Approximate values from a learned model for real and hypothetical materials (not simulated directly).

## AuLaTe3 (R3m, #160)
ML-r²SCAN+rVV10, from the Fermi surface results
directionally averaged Drude plasma energy: 2.3 eV

## cubic AuZn(100) on orthorhombic Ca2SnO4(101)
ML-r²SCAN+rVV10 results
remark: this method failed a lab check
work of interfacial separation: 1.5 J/m2

## ordered Mg0.125Hg0.875Se (F-43m, #216), interstitial Se
ML-r²SCAN with HSE06 band edges results
remark: further charges may be stable
transition level ε(1+/0) measured from the VBM: 0.3 eV

## amorphous Al56Zr33Ca11 oxide
ML-DFT-r2SCAN results
remark: a learned potential made the glass
static dielectric constant ε0: 14

## C4Ta3Ti (Pm-3m, #221)
ML-DFT-r2SCAN results
mean linear CTE at 300 K: 6 ppm/°C

## AlBaFO4Sr2 (I4/mcm, #140), substitutional N on the O site
ML-r²SCAN with HSE06 band edges results
remark: further charges may be stable
transition level ε(1+/0) measured from the VBM: 1.4 eV

## Ba2Ga4Zn3Bi (P-4m2)
ML-DFT-r2SCAN results
formation energy per atom: -0.4 eV per atom

## Be2Cu6LaPd (R3m, #160)
ML-DFT-r2SCAN results
predicted energy band gap: 0.0 eV

## CeF6SbV (P3, #143)
ML-DFT-HSE06 results
predicted energy band gap: 1.9 eV

## Ag16AsIn15S16Se16 (C2, #5)
ML-DFT-r2SCAN results
predicted energy band gap: 0.6 eV

## CrCu2N2O14W2 (C2/c, #15)
ML-r²SCAN+U and HSE06 results
electronic dielectric constant: 3.9

## AuPdTa (Imm2, #44)
ML-DFT-r2SCAN results
ρ(300 K): 16 μΩ-cm

## Pb on O-terminated diamond(001)
ML-DFT-r2SCAN results
specific interfacial energy: -1.8 J/m2

## Ca4K3Na3Pa2Se12 (P3, #143), at 300 K
ML-r²SCAN+rVV10 results
κL (isotopically pure): 1.4 W/m-K

## a-Ge0.41Si0.07As0.28Te0.24
ML-r²SCAN+rVV10 results
remark: a learned potential made the glass
mass density (ρ): 5.1 g/cm^3

## S2Se2VY (P-1, #2), neutral vacant S site, S-rich
ML-r²SCAN+rVV10 results
formation enthalpy: 2.6 eV

## Cmcm SrSn(010) on R-3m RbDyS2(0001)
ML-r²SCAN+rVV10 with HSE06 band edges results
remark: this method failed a lab check; 4f levels left out
n-type Schottky barrier height: 1.5 eV

## FeCo7B6 (P1), (001) surface
ML-DFT-r2SCAN results
surface energy per unit area: 2.5 J/m2

## BeTcTi2 (P4/mmm, #123), (111) slab
ML-DFT-r2SCAN results
surface energy per unit area: 2.6 J/m2

## monolayer antimonene on Pb(111)
ML-r²SCAN+rVV10 with HSE06 band edges results
remark: this method failed a lab check
n-type Schottky barrier height: 0.6 eV

## a-Ga0.45Ge0.15As0.4
ML-r²SCAN+D3 results
remark: a learned potential made the glass
formation energy: -0.3 eV per atom

## Ca2F9HgRb3 (P-3m1, #164), neutral vacant Hg site, Hg-rich
ML-DFT-r2SCAN results
formation enthalpy: 5.7 eV

## HfW2/Si(110) Schottky contact
ML-r²SCAN with HSE06 band edges results
remark: this method failed a lab check
n-type Schottky barrier height: 0.4 eV

## Gd3Si5/Ge(111) Schottky contact
ML-DFT-r2SCAN results
specific interfacial energy: -0.2 J/m2